Neural-network predictions (not calculations)

ML-r2SCAN and PBEsol+U predicts that Ba13Hg2Te13 (space group I4/mmm) has an ε(0) of 14.9.

ML-r2SCANh gives Ba8Gd3YSbAs3O24 (space group Fmm2) an ε(0) of 22.5.

ML-HSE gives Sr2BeSi2O7 (space group P42/mnm) an ε(0) of 8.1.

ML-r2SCAN and r2SCAN+rVV10 predicts that K3Mg3SbAs2 (space group Cmme) has an ε(0) of 10.9.

ML-r2SCAN and r2SCAN+rVV10 predicts that C8H4S4Al (space group #31) has an ε(0) of 4.07.

ML-r²SCAN gives MgZn4O5 (space group #87) an ε(0) of 19.3.

ML-HSE gives PbY4Ti3O14 (space group R-3m) an ε(0) of 58.6.

ML-r²SCAN predicts that Mg2NbN3 (space group #87) has an ε(0) of 10.0.

ML-r2SCAN+U and HSE06 predicts that Sr4LiLuNb2O11 (space group #4) has an ε(0) of 30.3.

ML-r2SCAN+U and HSE06 gives CaMnGe2O6 (space group #8) an ε(0) of 10.8.

ML-r2SCAN+U and HSE06 predicts that Hf8SiSnO16 (space group #43) has an ε(0) of 22.4.

ML-r2SCAN and r2SCAN+rVV10 gives In2Te2Se (space group #44) an ε(0) of 12.0.

ML-r²SCAN predicts that LaFeO5 (space group #167) has an ε(0) of 16.5.

ML-r²SCAN predicts that RbCuZnTe2 (space group #119) has an ε(0) of 11.5.

ML-r2SCAN and HSE06 gives Be2SiO4 (space group #121) an ε(0) of 5.81.

ML-HSEsol predicts that In7AlAs8 (space group #11) has an ε(0) of 13.9.

ML-r²SCAN predicts that NaLi2InBi2S6 (space group #19) has an ε(0) of 28.2.

ML-r2SCAN+U and HSE06 gives Ra2SrNpO6 (space group P21/c) an ε(0) of 17.2.

ML-r2SCANh gives CdTiN2 (space group Pna21) an ε(0) of 14.0.

ML-r²SCAN gives LuBi2O4Cl (space group #123) an ε(0) of 24.0.

ML-r2SCAN and r2SCAN+rVV10 gives SrAl2Te4 (space group P4/nbm) an ε(0) of 10.1.

ML-r2SCAN and r2SCAN+rVV10 predicts that Tl2Sn2Te3 (space group #15) has an ε(0) of 86.

ML-r2SCAN and r2SCAN+rVV10 gives DyTeI (space group #59) an ε(0) of 10.8.

ML-r2SCAN and r2SCAN+rVV10 predicts that Ba6NP3 (space group #146) has an ε(0) of 17.4.